compound & symmetry & method & result \\
\hline
Y-Sc-In compound Y9ScIn2 & P-1 & ML-r²SCAN & intraband plasma frequency 1.53 eV \\
Ba5Sb2OS & P4/mmm & ML-r²SCAN+rVV10 & effective mass of electrons 0.31 m_e \\